Formula; Space group; Method; Predicted bandgap [eV]
K2Cu5(OH)4Cl8·2H2O; Pc; ML-hybrid DFT (HSE06); 3.20